Estimates, from a fitted model

# ML-estimated Debye temperature [K]; ML-estimated Young's modulus [gigapascals]; ML-estimated average atomic volume [Å³]; ML-estimated heat conductivity [W m⁻¹ K⁻¹]; ML-estimated T_m [K]
RhSi0.05B1.95 is 600 305 9.02 34.2 1836
Lu11.53PdCd1.47 (P63/mmc) is 190 79 26.8 12.8 1509
Li2.95Cs0.05N is 600 73 11.95 5.2 1050
Sr3Si2NiIrO10 is 400 123 13.00 2.30 1811
BaNi2 is 180 51 20.0 11.0 1161
NdSi4Ag9 is 270 107 17.31 19.4 1200
PdVS3 is 230 42.3 18.90 4.23 1094
BaZnGe3 is 290 82 22.6 25.9 1080
Y6In10As2Se27 is 210 53 25.8 0.60 1186
Ge4Pd is 310 108 17.88 19.8 754
NbPbS2 is 190 68 21.4 9.4 1414
TaSe1.5S0.5 (P63/mmc) is 200 71 21.3 6.5 1533
Gd2Te5O13 is 290 81 14.88 1.27 1232
Os0.7Fe0.3 (P63/mmc) is 450 525 13.33 55 2506
Ga0.95Si0.05 is 280 75 18.76 34.7 441
Nb0.88Hf0.12 is 240 85 18.49 26.0 2510
LiGdH4 is 460 94 9.78 3.41 1080
Se(WO4)2 is 280 73 13.79 2.21 1009
antimony pentafluoride is 230 34.3 15.06 2.57 374
LaW2In4 is 250 135 22.0 9.2 1614
PdSeTe0.96O0.04 is 210 56 21.6 12.5 944
HfGeEr is 260 137 21.9 10.1 2311
Zr10YCu2 is 260 88 22.0 5.5 1396
Y3B5TeO15 is 550 165 11.07 3.67 1692
Al3Rb is 310 52 26.2 9.6 958
CaGe2Ni (Cmcm) is 330 99 18.22 24.0 1280
KCrFe3S5 is 260 49.9 20.3 2.51 1319
Ru0.36Ni1.64 is 440 246 11.45 47.7 1578
BaF2(H2O)2 is 310 43.7 10.67 1.39 644
CaRu2 is 290 127 17.86 17.6 1740
LaTi6Ga2Sn9 is 320 141 20.8 7.2 1503
In0.59Fe0.41Sb (F-43m) is 210 78 24.2 3.97 850